Approximate values from a learned model (not first-principles results)

Task: estimate the ML-RPBE result for the (10-11) surface plane of Ba2CuAuSb2 (P-6m2).
Answer: energy of nitrogen adsorption with the revised Perdew–Burke–Ernzerhof (RPBE) functional 1.25 eV

Task: estimate the ML-r2SCAN result for the (111) surface of Eu2HfO4 (I4/mmm).
Answer: r²SCAN ΔE_ads(H) -0.67 eV

Q: What does ML-RPBE give for the (10-1) surface plane of Au2VSb (P21/m)?
A: The ΔE_CO* (RPBE) is -0.52 eV.

Q: What does ML-RPBE give for the (110) surface plane of Mg4Ag3Ru (P41)?
A: The energy of hydrogen adsorption with the revised Perdew–Burke–Ernzerhof (RPBE) functional is -0.46 eV.

Task: estimate the ML-RPBE result for the (001) surface plane of copper(I) sulfate (Cu2SO4) (I41/a).
Answer: ΔE_OH* (RPBE) 1.09 eV

Q: What does an ML model of the study of adsorption in HSE06+D4 (starting from r2SCAN's structures) give for the (001) surface of VPd8Al2 (C2/m)?
A: The adsorption energy ΔE_H calculated with HSE06+D4 is -0.57 eV.

Q: What does ML-RPBE give for the (100) surface of PbO2 (Pa-3)?
A: The energy of chlorine adsorption with the revised Perdew–Burke–Ernzerhof (RPBE) functional is 0.81 eV.

Task: estimate the ML-RPBE result for the (11-20) surface plane of MnFeRh2GaSi (P3m1).
Answer: energy of carbon adsorption with the revised Perdew–Burke–Ernzerhof (RPBE) functional 2.37 eV

Task: estimate the ML-RPBE result for the (001) surface plane of Ta13W6Tl (P4/nmm).
Answer: energy of oxygen adsorption with the revised Perdew–Burke–Ernzerhof (RPBE) functional 1.03 eV

Task: estimate the ML-RPBE result for the (0001) surface plane of Rh4ScSi3 (P-31m).
Answer: energy of nitrogen adsorption with the revised Perdew–Burke–Ernzerhof (RPBE) functional 0.04 eV

Task: estimate the ML-RPBE result for the (110) surface plane of Ru2MnSi (Fm-3m).
Answer: energy of hydrogen adsorption with the revised Perdew–Burke–Ernzerhof (RPBE) functional -0.59 eV

Task: estimate the ML model of the study of adsorption in HSE06+D4 (starting from r2SCAN+rVV10's structures) result for the (10-14) surface plane of NaBiCl2 (R-3m).
Answer: adsorption energy E_ads of CO calculated using HSE06 with the D4 dispersion correction -0.13 eV

Task: estimate the ML-r2SCAN result for the (0001) surface of Si19As4 (P3m1).
Answer: r2SCAN Ead(CO) -0.67 eV

Task: estimate the ML-RPBE result for the (001) surface of FeMgB (Cmcm).
Answer: ΔE_CO* (RPBE) -1.08 eV

Q: What does an ML model of the study of adsorption in HSE06 (starting from r2SCAN's structures) give for the (116) surface plane of Y3Mo14C7N (I41/amd)?
A: The HSE06 adsorption energy of N is -1.99 eV.

Task: estimate the ML-RPBE result for the (11-20) surface plane of CdAl4Sb4Se (R3m).
Answer: energy of hydrogen adsorption with the revised Perdew–Burke–Ernzerhof (RPBE) functional 0.60 eV